Estimated by a model fitted to DFT

| Formula | System | Method | Remark | Result |
|---|---|---|---|---|
| ferroelectric orthorhombic HfO2 | first-neighbour pair formed by a single Ni interstitial and the C_Hf substitutional defect | ML-estimated HSE06 | - | reaction energy gain for C_Hf(+1) + Ni_i(+4) → C_Hf–Ni_i(+5) 1.94 eV |
| 4H-SiC | Mn at an interstitial site immediately neighbouring substitutional As on the C site | estimated HSE06 | shallow levels aren't counted | +3/+2 charge-state transition energy above the VBM 0.52 eV |